Estimated by a model fitted to DFT

Within ML-HSE06, the N_i defect next to the Ga-on-C substitution in 4H-SiC is found to have a binding energy (positive if they attract) (between neutral defects) of 1.21 eV.

The complex formed by an interstitial vanadium atom and an In substitutional on Zr in monoclinic zirconium(IV) oxide was studied in estimated HSE06 (remark: shallow levels aren't counted), where its transition level above valence band (0/-1) equals 4.29 eV.

The Ga vacancy immediately neighbouring Ta at a site normally held by Ga in wurtzite GaN in P63mc was studied in ML-predicted HSE06, where its E_B (neutral) equals 4.97 eV.

Within surrogate r2SCAN, diffusing W interstitials carrying total charge +3 in HfO2 (monoclinic) is found to have a rate-limiting migration barrier of 2.88 eV.